Estimates, from a fitted model

# ML-estimated total thermal conductivity [W m⁻¹ K⁻¹]; ML-estimated highest zone-center phonon frequency [cm⁻¹]; ML-estimated polycrystalline bulk modulus [gigapascals]
Cd₀.₉₁Cu₀.₀₉S: 3.57 312 61
BaGa₂SnS₆: 0.91 403 38.1
KFe(WS₄)₂: 2.30 488 22.4
BiCdRb: 1.24 130 20.4
Cs₃Bi₂I₆Br₃: 0.201 170 12.3
ordered Mg₂Sn₀.₇₅Si₀.₂₅: 3.84 254 44.9
Ge2Gd2P: 7.9 312 85
Ca5Mg6Co4Sb6As4: 1.54 310 52
LiI₆O₁₃: 1.49 818 37.2
KPb2Br5: 0.394 152 15.8
Sn₀.₉₄₂Al₀.₀₀₇₈B₀.₀₃₁₂Te: 2.15 86.5 36.1
SrSbTe₂Cl: 0.68 202 32.5
NaAgSe: 0.78 181 40.6
Sn0.7Ge0.3Fe9: 16.2 314 136
Hg0.89Zn0.11Te: 0.92 168 44.1
FeAg₂GeTe₄ [I222]: 0.86 232 39.1